Machine-learning estimates, not calculations

According to ML-estimated r²SCAN+rVV10, a Co$_{2}$Si(101) [Pnma]/Sb$_{2}$Te$_{3}$(0001) [R$\bar{3}$m] junction (remark: this method failed a lab check: work of separation) has a work of separation of 1.9 J/m².
At the ML-estimated r²SCAN+rVV10 level, P6/mmm YCu5(10-10) on P42/mnm MnF2(100) (remark: this method failed a lab check: work of separation) shows a work of separation of 1.95 J/m².
According to ML-estimated r²SCAN+rVV10, a Ho$_{2}$O$_{2}$Se(01$\bar{1}$1) [P$\bar{3}$m1]/LaGaO$_{3}$(100) [Pnma] junction has a work of separation of 1.18 J/m².
At the ML-estimated r²SCAN+rVV10 level, an Ir(111) [Fm$\bar{3}$m]/ZrGe(001) [Pnma] junction shows a work of separation of 3.83 J/m².
According to ML-estimated r²SCAN+rVV10, a LuPd(100) [Pm$\bar{3}$m]/BaS$_{3}$(001) [P$\bar{4}$2$_{1}$m] junction (remark: this method failed a lab check: work of separation) has a work of separation of 3.83 J/m².
At the ML-estimated r²SCAN+rVV10 level, a FeNi$_{3}$(100) [Pm$\bar{3}$m]/V$_{3}$Sb(100) [Pm$\bar{3}$n] junction shows a work of separation of 4.67 J/m².
According to ML-estimated r²SCAN+rVV10, a Ti$_{5}$Si$_{3}$(10$\bar{1}$0) [P6$_{3}$/mcm]/GaAsO$_{4}$(01$\bar{1}$2) [P3$_{1}$21] junction (remark: this method failed a lab check: work of separation) has a work of separation of 3.98 J/m².
At the ML-estimated r²SCAN+rVV10 level, Fm-3m Ca(111) on P63/m Si3N4(0001) (remark: this method failed a lab check: work of separation) shows a work of separation of 3.2 J/m².
According to ML-estimated r²SCAN+rVV10, a Rb$_{2}$HgO$_{2}$(101) [I4/mmm]/CaAgAs(10$\bar{1}$0) [P$\bar{6}$2m] junction has a work of separation of 1.24 J/m².
At the ML-estimated r²SCAN+rVV10 level, a SrO$_{2}$(001) [I4/mmm]/Ge$_{2}$As$_{2}$Te$_{5}$(0001) [P$\bar{3}$m1] junction shows a work of separation of 0.32 J/m².
At the ML-estimated r²SCAN+rVV10 level, an Au(110) [Fm$\bar{3}$m]/Zr$_{3}$AlN(001) [Cmcm] junction shows a work of separation of 3.58 J/m².
According to ML-estimated r²SCAN+rVV10, the TiSi$_{2}$(001) (C49 structure)/CuZn(110) interface (remark: this method has passed no lab check, and failed one on pairs that react) has a work of separation of 2.56 J/m².
According to ML-estimated r²SCAN+rVV10, an IrSi(101) [Pnma]/Cu$_{3}$Sn(100) [Pmmn] junction has a work of separation of 2.48 J/m².
According to ML-estimated r²SCAN+rVV10, a Pd$_{3}$B(001) [Pnma]/TiH$_{2}$(101) [I4/mmm] junction has a work of separation of 2.46 J/m².
At the ML-estimated r²SCAN+rVV10 level, the Hf-terminated SrHfO$_{3}$(101) (orthorhombic perovskite structure)/Cr(110) interface (remark: this method failed a lab check: a work of adhesion's change between two substrates) shows a work of separation of 1.93 J/m².
At the ML-estimated r²SCAN+rVV10 level, a ZrTe(10$\bar{1}$0) [P$\bar{6}$m2]/TiH$_{2}$(101) [I4/mmm] junction shows a work of separation of 0.71 J/m².
At the ML-estimated r²SCAN+rVV10 level, a Pt(100) [Fm$\bar{3}$m]/Gd$_{3}$GaO$_{6}$(110) [Cmc2$_{1}$] junction (remark: this method failed a lab check: work of separation) shows a work of separation of 1.66 J/m².
At the ML-estimated r²SCAN+rVV10 level, the Pd$_{2}$Si(0001) (Fe2P structure)/Nb(110) interface (remark: this method has passed no lab check, and failed one on pairs that react) shows a work of separation of 3.76 J/m².
At the ML-estimated r²SCAN+rVV10 level, a Hf$_{5}$Te$_{4}$(110) [I4/m]/LaRh$_{2}$(110) [Fd$\bar{3}$m] junction shows a work of separation of 2.54 J/m².
According to ML-estimated r²SCAN+rVV10, P4/nmm PbBrF(001) on Fm-3m RbCl(100) has a work of separation of 0.18 J/m².
At the ML-estimated r²SCAN+rVV10 level, P63mc MoN(11-20) on Fm-3m Co2FeSi(110) shows a work of separation of 3.78 J/m².
According to ML-estimated r²SCAN+rVV10, a Ru(10$\bar{1}$1) [P6$_{3}$/mmc]/SiO$_{2}$(001) [P4$_{1}$2$_{1}$2] junction (remark: this method failed a lab check: work of separation) has a work of separation of 2.25 J/m².
At the ML-estimated r²SCAN+rVV10 level, F-43m NiMnSb(111) on P-31m SrSb2O6(11-20) (remark: this method failed a lab check: work of separation) shows a work of separation of 3.14 J/m².
At the ML-estimated r²SCAN+rVV10 level, CuZn(110) on SnO2(110) (rutile structure) (remark: this method failed a lab check: a work of adhesion's change between two substrates) shows a work of separation of 1.63 J/m².